At room temperature, O₂BS has an ML-estimated bulk modulus B of 29 GPa.
Sc0.41Zr0.59F3.4: ML-estimated modulus of compression = 86 gigapascals
Take the ML-estimated bulk modulus of NiH₂ (nickel dihydride) to be 140 GPa.
Cs2MoBr6 | ML-estimated bulk modulus | 10.3 GPa